Compound  Space group  Functional  Interband imaginary permittivity ε″ at 1 eV
GaSi6  Im-3m  ML-r2SCAN  9.1
Al1 Ca12 Cu6  Im-3  ML-r2SCAN  28.0
TaAl4Zn2Fe6Sn3  P3m1  ML-r2SCAN  32.8
Al2 Pt4 Sr3  C2/m  ML-r2SCAN  26.6
Au4 Mg4 Sr3  Immm  ML-r2SCAN  37.5
Hf2 Ni2 Pt1  P4/mbm  ML-r2SCAN  40.3
Sr3La3YSe8  R-3m  ML-r2SCAN+rVV10  0.81
Sn6 Sr1 Zn2  P4/mmm  ML-r2SCAN  68
Fe31 Si3 Zr12  Amm2  ML-r2SCAN  46.9
Ga1 Mo1 Ni2  P4/mmm  ML-r2SCAN  37.7
B2 Rh1 Ti2  P4/mbm  ML-r2SCAN  30.4
LaIr4Au6  I-42m  ML-r2SCAN  49.4
Na2 Pb1 Ti1  P6_3/mmc  ML-r2SCAN  17.9
Au1 Ca3 Se1  Pm-3m  ML-r2SCAN  14.8
Co2 Sr1 Ti1  I-4m2  ML-r2SCAN  24.0
YSi6Hf  Cmmm  ML-r2SCAN  38.2
Ge1 In1 Tb1  P6_3/mmc  ML-r2SCAN  39.5
N4 Th1 Y4  R-3m  ML-r2SCAN  21.6
Ir1 Pd5 Zn6  Cmmm  ML-r2SCAN  21.8
Cu2 Mg3 Pt1  Cmmm  ML-r2SCAN  27.0
Ba1 Hg1 Rb2  Pnma  ML-r2SCAN+rVV10  19.9
Sc8NSe4Te3  R-3m  ML-r2SCAN  18.1
Ca1 Ga11 Mn1  C2/m  ML-r2SCAN  81
Ge1 Ru1 Sc1  P4/nmm  ML-r2SCAN  19.0